Estimates, from a fitted model

For each compound: ML-estimated incompressibility [GPa]; ML-estimated Young's modulus [gigapascals]
MgP2: 51 68
C6Se: 31 63
CaCeO3 [Pnma]: 120 155
lanthanum orthoantimonate (LaSbO4): 110 128
Pt2Ce: 160 168
MnGaRu: 160 204
KSr2(HPO4)(H2PO4)3·2H2O: 38 47.3
barium monohydride (BaH): 22 33.4
CoCrBiO: 80 87
V0.19Cr0.81O2: 200 235
Hf0.5Zr0.5Si2: 140 240
Ca3Fe2TaO9: 170 199
Rb2IrO3: 47 54
CuCrTe2: 52 63
palladium pernitride (PdN2): 130 191
Y2Mo4O11: 160 188
SeBr2.945Cl0.155: 10 14.5
LiOs2O6: 170 192
Ba7Zn3ClF19: 61 71
KAs3: 14 21.4
BaCu2Al9: 75 115
Au(SO4)F: 19 26.7
PrFeMo: 90 81
Li0.2Na0.8NiO2: 110 145